A fitted model's guesses for known or invented materials (not simulated directly).

With ML-r2SCAN, we obtain for a (010) slab of ThFe4P2 (Pnnm) a specific surface energy of 1.80 J m-2.
With ML-r2SCAN, we obtain for a (001) slab of LiAg4Au7 (P-1) a work function of 4.70 eV.
Calculations on a (130) slab of Ti3N (Cmcm) with ML-r2SCAN yield a specific surface energy of 2.23 J m-2.
Calculations on CaFeO4 (P2_1) with ML-r2SCAN+U yield a K_0 of 76 GPa.
With ML-r2SCAN+rVV10, we obtain for a Mo (110) coating on SrMoO4 (112) (scheelite type) (remark: this method failed a lab check) an interfacial work of separation of 1.34 J m-2.
With ML-r2SCAN+rVV10, we obtain for a P6_3/mmc NiAs (10-10)/Fdd2 Ba3P4 (100) stack (remark: this method failed a lab check) an interfacial work of separation of 1.14 J m-2.
With ML-r2SCAN, we obtain for the Sr_Ge–Ge_Sr double antisite in SrAlFe4Ge3 (R3) (charge: 0) a ΔE for site exchange of a nearby atom pair of 3.22 eV.
Calculations on a (101) slab of Sn2BiAuS5 (Pnma) (from the bulk band edges) with ML-HSE06 yield an E_vac − E_VBM of 5.44 eV.